Calculated results with some random noise added

At the approximate HSE06 level, one S atom in place of a host O atom adjacent to F at a site normally held by O in alpha-quartz SiO2 (remark: the host may rearrange around F_O(0)) shows a binding energy, neutral complex from neutral partners of 0.4 eV. At the approximate HSE06 level, a La_Hf substitution paired with Ti in place of one Hf atom in HfSiO4 in I41/amd shows a binding energy (positive if they attract) (La_Hf(+1) + Ti_Hf(+1) → La_Hf–Ti_Hf(+2)) of 0.83 eV. According to approximate HSE06, the first-neighbour pair formed by a single Zr atom replacing Al and Sc on the Al sublattice in wurtzite AlN has a complex binding energy, Sc_Al(0) + Zr_Al(+1) → Sc_Al–Zr_Al(+1) of 0.18 eV. According to approximate HSE06, a complex of the Sr-on-Hf substitution and S at a site normally held by O at nearest-neighbour separation in monoclinic HfO2 has a reaction energy gain for S_O(0) + Sr_Hf(-2) → S_O–Sr_Hf(-2) of 0.34 eV. According to approximate HSE06, the first-neighbour pair formed by Zr occupying one Al site and Hf occupying one Al site in α-Al2O3 has a binding energy for Hf_Al(+1) + Zr_Al(+1) → Hf_Al–Zr_Al(+2) of -0.27 eV. According to approximate HSE06, the first-neighbour pair formed by the Mg-on-In substitution and the Zn-on-In substitution in zinc-blende InP has a binding energy of the pair in charge state -2 of -0.51 eV. According to approximate HSE06, the N monovacancy and Sn on the Ga sublattice side by side in wurtzite GaN has a charge-neutral pair binding energy of 1.61 eV. At the approximate HSE06 level, the V_O defect as a nearest neighbour of an empty O lattice site in C-type Y2O3 shows a stabilization energy of the pair in v_O(0) + v_O(0) → v_O–v_O(0) of -0.01 eV. According to approximate HSE06, a complex of a single P atom replacing Si and substitutional Hf on the Si site at nearest-neighbour separation in beta-Si3N4 in P63/m has a binding energy, neutral complex from neutral partners of 1.13 eV. At the approximate HSE06 level, the N-on-O substitution directly beside the N_O substitutional defect in cubic Sc2O3 shows a binding energy in the neutral charge state of 2.06 eV. At the approximate HSE06 level, Si on As's site next to Si on As's site in zinc-blende GaAs in F-43m shows a pair binding energy at total charge 0 of 0.12 eV. At the approximate HSE06 level, a nearest-neighbor pair of an oxygen atom occupying a sulfur site and a chlorine atom occupying a sulfur site in molybdenite (MoS2) in P63/mmc shows a binding energy at E_F = the conduction band's bottom of 0.48 eV. At the approximate HSE06 level, the first-neighbour pair formed by substitutional Y on the La site and a vacant O site in hexagonal La2O3 shows a binding energy (positive if they attract) (Y_La(0) + v_O(-2) → Y_La–v_O(-2)) of 0.1 eV. According to approximate HSE06, an empty C lattice site immediately neighbouring As occupying one Si site in 4H-SiC has a binding energy of the neutral pair of 2.85 eV. At the approximate HSE06 level, F on the O site next to substitutional Mg on the Zn sublattice in InGaZnO4 in P2/m (an ordered alloy) shows a binding energy evaluated at mid-gap of 0.12 eV. At the approximate HSE06 level, Bi substituting for Si paired with a single Au atom replacing Si at nearest-neighbour distance in silicon shows a E_B (neutral) of 1.23 eV. At the approximate HSE06 level, the Al_Sn substitutional defect immediately neighbouring one Zn atom in place of a host Sn atom in rutile SnO2 (remark: the host may rearrange around Al_Sn–Zn_Sn(0)) shows a neutral binding energy of 1.1 eV. According to approximate HSE06, substitutional N on the O sublattice next to a vacancy on the O site in rhombohedral LaAlO3 in R-3c has a binding energy of the complex formed via N_O(-1) + v_O(+2) → N_O–v_O(+1) of 0.44 eV. At the approximate HSE06 level, Cl on O's site next to Li on Zn's site in wurtzite ZnO (remark: Li_Zn probably holds its hole too weakly here) shows a pair binding energy at total charge 0 of 0.68 eV.